# Approximate values from a learned model for materials that may not exist

Calculations on the B<sub>N</sub> defect in Al<sub>3</sub>GaN<sub>4</sub> (Cm, monoclinic) with ML-hybrid DFT (HSE06) (remark: further charges may be stable) yield a donor level (0/+1) above E<sub>v</sub> of 1.47 eV.
Calculations on the La<sub>Ba</sub> defect in Al<sub>2</sub>Ba<sub>3</sub>P<sub>4</sub> (Pnnm, orthorhombic) with ML-hybrid DFT (HSE06) (remark: further charges may be stable) yield a donor level (0/+1) above E<sub>v</sub> of 1.41 eV.
With ML-hybrid DFT (HSE06), we obtain for the S<sub>O</sub> defect in BaOHBr (Pnma, orthorhombic) (remark: further charges may be stable) a donor level (0/+1) above E<sub>v</sub> of 1.26 eV.
Calculations on the V<sub>O</sub> defect in Ga<sub>4</sub>GeO<sub>8</sub> (C2/m, monoclinic) with ML-DD-RSH-CAM (remark: further charges may be stable) yield a donor level (0/+1) above E<sub>v</sub> of 4.31 eV.
Calculations on Fe on Zn's site in Dy2ZnS4 (Pnma) with ML-r²SCAN with HSE06 band edges (remark: further charges may be stable; 4f levels left out) yield a donor level (0/+1) above E<sub>v</sub> of 1.16 eV.
With ML-r²SCAN with HSE06 band edges, we obtain for the Fe<sub>Sn</sub> defect in HgSn<sub>4</sub>Ni<sub>3</sub>Ti<sub>3</sub>Sc (Pc, monoclinic) (remark: further charges may be stable) a donor level (0/+1) above E<sub>v</sub> of 0.21 eV.
With ML-DFT (r2SCAN), we obtain for the H<sub>i</sub> defect in WIn<sub>3</sub>Zr<sub>6</sub>N<sub>13</sub> (P2<sub>1</sub>, monoclinic) (remark: further charges may be stable) a donor level (0/+1) above E<sub>v</sub> of 2.29 eV.
With ML-DD-RSH-CAM, we obtain for the Tb<sub>Mg</sub> defect in MgLi<sub>2</sub>GeTe<sub>2</sub>Se<sub>2</sub> (C2, monoclinic) (remark: further charges may be stable; 4f levels left out) a donor level (0/+1) above E<sub>v</sub> of 2.15 eV.
With ML-r²SCAN with HSE06 band edges, we obtain for the Zr<sub>i</sub> defect in ZrGeO<sub>4</sub> (I4<sub>1</sub>/amd, tetragonal) (remark: further charges may be stable) a donor level (0/+1) above E<sub>v</sub> of 4.39 eV.
With ML-r²SCAN with HSE06 band edges, we obtain for the Ba<sub>Ca</sub> defect in Ga<sub>2</sub>CaO<sub>4</sub> (Pna2<sub>1</sub>, orthorhombic) (remark: further charges may be stable) a donor level (0/+1) above E<sub>v</sub> of 1.15 eV.
Calculations on Si on Al's site in GaAl2N3 (Cc) with ML-hybrid DFT (HSE06) (remark: further charges may be stable) yield a donor level (0/+1) above E<sub>v</sub> of 4.50 eV.
With ML-r²SCAN with HSE06 band edges, we obtain for O vacancy in ZnSiO3 (C2/c) (remark: further charges may be stable) a donor level (0/+1) above E<sub>v</sub> of 2.99 eV.